- Os<sub>2</sub>Gd (Fd-3m): ML-GGA-PBEsol bulk resistivity at room temperature 68 μΩ·cm
- AuIrBa<sub>4</sub> (I4/mcm): ML-r²SCAN plasma frequency ω<sub>p</sub> 2.02 eV
- AlCd<sub>3</sub>Hg<sub>3</sub>TlAs<sub>3</sub>Se<sub>12</sub> (P1): ML-r²SCAN+rVV10 mean κ<sub>lat</sub> at room temperature with no phonon–isotope scattering (r2SCAN phonon BTE) 0.308 W/mK
- Ge<sub>0.28</sub>P<sub>0.28</sub>Te<sub>0.44</sub> glass: ML-r²SCAN+rVV10 (remark: a learned potential made the glass) elastic modulus 26.8 GPa
- film of NdPt<sub>2</sub>(110) on calcium magnesium nitride (10-11), fit 3: ML-r²SCAN+rVV10 with HSE06 band edges (remark: this method failed a lab check; 4f levels left out) Φ<sub>Bn</sub> 1.62 eV
- Ni<sub>6</sub>MnP<sub>6</sub> (I4/mmm): ML-r²SCAN ΔH<sub>f</sub> -0.41 eV/atom
- Ga<sub>6</sub>AsN<sub>5</sub> (C2): ML-r²SCAN clamped-ion permittivity ε<sub>∞</sub> computed with the r2SCAN functional 6.75
- TaCdTe<sub>3</sub> (Pnma), temperature: 300: ML-r²SCAN mean κ<sub>lat</sub> at room temperature with no phonon–isotope scattering (r2SCAN phonon BTE) 1.12 W/mK
- InB<sub>3</sub>As<sub>4</sub> (P-43m), B hopping between interstitial positions, ion charge: 3, path: the easiest: ML-HSE06 on a learned potential's paths migration energy ΔE<sub>m</sub> 0.96 eV
- Ba2AuP (I41/amd), P vacancy: ML-DD-RSH-CAM (remark: further charges may be stable) (+/0) donor level above the valence band 1.02 eV
- indium arsenide (001) contacted by strontium monogermanide: ML-r²SCAN interface energy per unit area -0.50 J/m^2
- GaBN2 (Pmc21), N migration by the vacancy mechanism, charge: -3, path: the easiest: ML-HSE06 on a learned potential's paths migration energy ΔE<sub>m</sub> 2.68 eV